At the ML-r2SCAN level, Be8Si3 (space group Ibam, orthorhombic) shows an ωp of 5.93 eV.
At the ML-r2SCAN level, Ag8Sr3 (space group Immm, orthorhombic) shows an unscreened plasma frequency ωp from the r²SCAN functional of 4.66 eV.
According to ML-r2SCAN, CuNi8Sr3 (space group R-3m, rhombohedral) has an ωp of 2.65 eV.
At the ML-r2SCAN level, AgBa4Rh (space group P4mm, tetragonal) shows an ωp of 2.13 eV.
At the ML-r2SCAN level, Hf2Ni8PZn (space group Pmmm, orthorhombic) shows an ωp of 2.85 eV.
According to ML-r2SCAN, Ti2Ga4Si9Ge2 (space group P-3) has an ωp of 2.44 eV.
At the ML-r2SCAN level, Ga2PTi6 (space group P-62m, hexagonal) shows an ωp of 2.56 eV.
At the ML-r2SCAN level, Tm2CdIn5 (space group Pbam) shows an ωp of 5.31 eV.
At the ML-r2SCAN level, Au12Mg3SiSr12 (space group C2/m, monoclinic) shows an ωp of 2.37 eV.
At the ML-r2SCAN level, NiSSeZn (space group R3m, rhombohedral) shows an ωp of 2.33 eV.
According to ML-r2SCAN, Mo6Os20Pt2Th9V3 (space group P1, triclinic) has an ωp of 1.95 eV.
At the ML-r2SCAN level, Al5CuIr4 (space group P4/mmm, tetragonal) shows an ωp of 3.98 eV.
According to ML-r2SCAN, AlLa2PtZr (space group Amm2, orthorhombic) has an ωp of 2.75 eV.
According to ML-r2SCAN, CuZn2 (space group Cmcm, orthorhombic) has an ωp of 8.82 eV.
At the ML-r2SCAN, from the Fermi surface level, B2Er2Ir15Sc2Sn7 (space group P3121, trigonal) shows an average Drude plasma frequency of 2.04 eV.
At the ML-r2SCAN level, Ni6Sb5Sc (space group Cmmm, orthorhombic) shows an ωp of 4.40 eV.
According to ML-r2SCAN, AlFe3LaMo12Nb15 (space group P-6, hexagonal) has an ωp of 2.69 eV.
At the ML-r2SCAN level, SmGaGe (space group P63/mmc) shows an ωp of 2.67 eV.
At the ML-r2SCAN level, Au2CaSr4 (space group P21/m, monoclinic) shows an ωp of 2.24 eV.
At the ML-r2SCAN level, LaNi3Sr (space group Cmcm, orthorhombic) shows an ωp of 2.64 eV.
According to ML-r2SCAN, MgNb7Pt4Ta (space group Pmmm, orthorhombic) has an ωp of 3.37 eV.
At the ML-r2SCAN level, Gd4Sc8Ta2C8S2Br5 (space group R3m) shows an ωp of 2.09 eV.
According to ML-r2SCAN+rVV10, Ba2Ge2Pt (space group P-1, triclinic) has an ωp of 2.07 eV.
According to ML-r2SCAN, Ag4S5Sb (space group I4/m, tetragonal) has an unscreened plasma frequency ωp from the r²SCAN functional of 3.42 eV.
At the ML-r2SCAN level, CuGe2LaPt (space group I-4m2, tetragonal) shows an ωp of 5.18 eV.
At the ML-r2SCAN level, Sr2Ca6MgFe9 (space group R-3m) shows an ωp of 2.02 eV.
At the ML-r2SCAN level, FeMoPd2Pt2Sc3 (space group P63/mmc, hexagonal) shows an ωp of 2.38 eV.
According to ML-r2SCAN, Ba2AsIn3Al4 (space group P-4m2) has an ωp of 4.02 eV.
According to ML-r2SCAN, Co2CuHfNi2 (space group P312, trigonal) has an ωp of 3.35 eV.
At the ML-r2SCAN level, Mo3NbW (space group C2/m, monoclinic) shows an ωp of 7.00 eV.
According to ML-r2SCAN, Ti9Zn2Al (space group P4/mmm) has an ωp of 2.46 eV.
At the ML-r2SCAN level, Ag2Al5Cu6Pt2 (space group Cmmm, orthorhombic) shows an ωp of 5.78 eV.